Output of a DFT surrogate for possibly hypothetical materials (not first-principles results).

We ran ML-r²SCAN+rVV10 on tetragonal Mg16SbAs3F20 (No. 141) and found that its static permittivity is 10.